crystal  functional  remark  Schottky barrier to the valence band [eV]
Fm-3m TiN(100) on I-42m Cu2HgSiTe4(001)  ML-r2SCAN+rVV10 with HSE06 band edges  this method failed a lab check  0.66